Estimated by a model fitted to DFT

Calculations on a Ba2NF(10-14)/PrN(100) junction with ML-r²SCAN+rVV10 yield a separation work of 0.9 J/m2.

With ML-r²SCAN+rVV10, we obtain for a CoSi2(110)/LaTaO4(001) junction (remark: this method failed a lab check: work of separation) a separation work of 0.9 J/m2.

With ML-r²SCAN+rVV10, we obtain for P-3m1 Cs2PtC2(10-10) on P2/c GdTaO4(001) a separation work of 0.5 J/m2.

With ML-r²SCAN+rVV10, we obtain for V(110)/IrO2(101) (rutile structure) (remark: this method has passed no lab check, and failed one on pairs that react) an ideal work of separation (W_sep) of 6.3 J/m2.

Calculations on a Nb5Si3(100)/Ag(111) junction with ML-r²SCAN+rVV10 yield a separation work of 2.6 J/m2.

With ML-r²SCAN+rVV10, we obtain for a LaS(100)/Li2S(110) junction (remark: this method failed a lab check: work of separation) a separation work of 0.5 J/m2.

Calculations on a Zr5Ge3(10-10)/NbAu2(10-11) junction with ML-r²SCAN+rVV10 yield a separation work of 3.8 J/m2.

With ML-r²SCAN+rVV10, we obtain for an Al(111)/BaPbO3(110) junction (remark: this method failed a lab check: work of separation) a separation work of 3.5 J/m2.